ML estimates for materials that may not exist (not first-principles results)

We ran ML-r2SCAN on a learned potential's paths on vacancy-mediated titanium self-diffusion in tetragonal Ti5RhSb2 (space group I4/mcm) (path: the easiest) and found that its migration barrier is 1.0 eV. When vacancy-mediated copper self-diffusion in rhombohedral Cu4SP10 (space group R3m) (ion charge: 1, path: the easiest) is calculated with ML-r2SCAN on a learned potential's paths, the migration barrier is 1.1 eV. We ran ML-r2SCAN+rVV10 on a learned potential's paths on interstitial zinc (Zn(i)) diffusion in hexagonal zinc sulfide (space group P6_3mc) (ion charge: 2, path: the easiest) and found that its migration barrier is 0.6 eV. We ran ML-r2SCAN on a learned potential's paths on vacancy-mediated silver self-diffusion in orthorhombic Ag2BeGeS4 (space group Pmn2_1) (ion charge: 1, path: the easiest) and found that its migration barrier is 0.5 eV. We ran ML-HSE06 on a learned potential's paths on O migration by the vacancy mechanism in C10H8N6O4Tl2 (space group P21/c) (charge: -2, path: the easiest) and found that its migration barrier is 0.9 eV. When interstitial barium (Ba(i)) diffusion in tetragonal Ba2Sr2Bi2O (space group I4/mmm) (ion charge: 2, path: the easiest) is calculated with ML-HSE06 on a learned potential's paths, the migration barrier is 0.9 eV. We ran ML-HSE06 on a learned potential's paths on interstitial selenium (Se(i)) diffusion in cubic ordered Mg0.125Cd0.875Se (space group F-43m) (path: the easiest) and found that its migration barrier is 0.3 eV. We ran ML-HSE06 on a learned potential's paths on Pt migration by the vacancy mechanism in Rb2PtTe2 (space group Immm) (path: the easiest) and found that its migration barrier is 1.3 eV. We ran ML-r2SCAN on a learned potential's paths on vacancy-mediated carbon self-diffusion in hexagonal Mo2Ge2C (space group P6_3/mmc) (path: the easiest) and found that its migration barrier is 2.0 eV. When interstitial nitrogen (N(i)) diffusion in triclinic C3H11ClNOP (space group P-1) (ion charge: 3, path: the easiest) is calculated with ML-r2SCAN on a learned potential's paths, the migration barrier is 0.6 eV. When vacancy-mediated lanthanum self-diffusion in trigonal LaCoWO6 (space group P312) (ion charge: 3, path: the easiest) is calculated with ML-HSE06 on a learned potential's paths, the migration barrier is 2.5 eV. When vacancy-mediated sodium self-diffusion in rhombohedral Na3TaOSe3 (space group R3m) (ion charge: 1, path: the easiest) is calculated with ML-HSE06 on a learned potential's paths, the migration barrier is 0.3 eV. We ran ML-r2SCAN on a learned potential's paths on interstitial vanadium diffusion in cubic HfV2 (space group Fd-3m) (path: the easiest) and found that its migration barrier is 0.2 eV. We ran ML-HSE06 on a learned potential's paths on S migration by the vacancy mechanism in Ti3HfS8 (space group P2) (charge: -2, path: the easiest) and found that its migration barrier is 1.2 eV. We ran ML-HSE06 on a learned potential's paths on vacancy-mediated cesium self-diffusion in hexagonal CsYS2 (space group P6_3/mmc) (ion charge: 1, path: the easiest) and found that its migration barrier is 0.5 eV. We ran ML-HSE06 on a learned potential's paths on vacancy-mediated oxygen self-diffusion in tetragonal BeSr3Ti4O12 (space group P4/mmm) (ion charge: -2, path: the easiest) and found that its migration barrier is 0.6 eV. When interstitial calcium (Ca(i)) diffusion in tetragonal Ca4C3 (space group P4_2/m) (path: the easiest) is calculated with ML-HSE06 on a learned potential's paths, the migration barrier is 0.3 eV. We ran ML-r2SCAN on a learned potential's paths on interstitial iron (Fe(i)) diffusion in triclinic Fe8GePt7 (space group P-1) (path: the easiest) and found that its migration barrier is 0.6 eV. When vacancy-mediated zinc self-diffusion in monoclinic Ag3Zn2TaO6 (space group C2/m) (ion charge: 3, path: the easiest) is calculated with ML-r2SCAN on a learned potential's paths, the migration barrier is 1.0 eV. We ran ML-r2SCAN on a learned potential's paths on interstitial aluminum (Al(i)) diffusion in trigonal SrAl2Si2 (space group P-3m1) (path: the easiest) and found that its migration barrier is 0.8 eV. When vacancy-mediated oxygen self-diffusion in orthorhombic YPrO3 (space group Pnma) (ion charge: -2, path: the easiest) is calculated with ML-r2SCAN on a learned potential's paths, the migration barrier is 0.4 eV. We ran ML-r2SCAN on a learned potential's paths on vacancy-mediated zinc self-diffusion in orthorhombic HfGaZn2In (space group Amm2) (path: the easiest) and found that its migration barrier is 0.6 eV. When vacancy-mediated calcium self-diffusion in monoclinic Ca3W2O9 (space group C2/c) (ion charge: 2, path: the easiest) is calculated with ML-HSE06 on a learned potential's paths, the migration barrier is 0.9 eV. When Fe migration by the interstitial mechanism in TiFe2 (space group Cmcm) (path: the easiest) is calculated with ML-r2SCAN on a learned potential's paths, the migration barrier is 0.4 eV. We ran ML-r2SCAN on a learned potential's paths on Ba migration by the interstitial mechanism in BaCu2N2 (space group I4/mmm) (path: the easiest) and found that its migration barrier is 0.9 eV. When Si migration by the interstitial mechanism in SrSc2SiO6 (space group C2) (charge: 2, path: the easiest) is calculated with ML-HSE06 on a learned potential's paths, the migration barrier is 1.1 eV. When vacancy-mediated oxygen self-diffusion in ilmenite-type potassium metaantimonate (ion charge: -2, path: the easiest) is calculated with ML-r2SCAN+U on a learned potential's paths, the migration barrier is 0.9 eV. When Se migration by the interstitial mechanism in Na3BiSe4 (space group I-43m) (path: the easiest) is calculated with ML-r2SCAN on a learned potential's paths, the migration barrier is 0.4 eV. When vacancy-mediated indium self-diffusion in orthorhombic TaInO4 (space group Pnna) (ion charge: 3, path: the easiest) is calculated with ML-HSE06 on a learned potential's paths, the migration barrier is 2.2 eV. We ran ML-r2SCAN+rVV10 on a learned potential's paths on S migration by the vacancy mechanism in Ba6As3S (space group P21/c) (path: the easiest) and found that its migration barrier is 2.2 eV. When interstitial calcium (Ca(i)) diffusion in hexagonal Ca2O2 (space group P6_3/mmc) (ion charge: 1, path: the easiest) is calculated with ML-r2SCAN on a learned potential's paths, the migration barrier is 0.6 eV. When vacancy-mediated oxygen self-diffusion in monoclinic K3Ra2UO6 (space group C2/m) (ion charge: -2, path: the easiest) is calculated with ML-r2SCAN on a learned potential's paths, the migration barrier is 1.0 eV.